Estimates from a network trained on simulations for real and hypothetical materials (not simulated directly).

We ran ML-r2SCAN+rVV10 on Pb(001) on ZrSi2(111) (C49 structure) (remark: this method failed a lab check) and found that its work of separation is 1.01 J m-2. We ran ML-HSE06 on SiS2O6 (P-1) and found that its electronic dielectric constant is 2.61.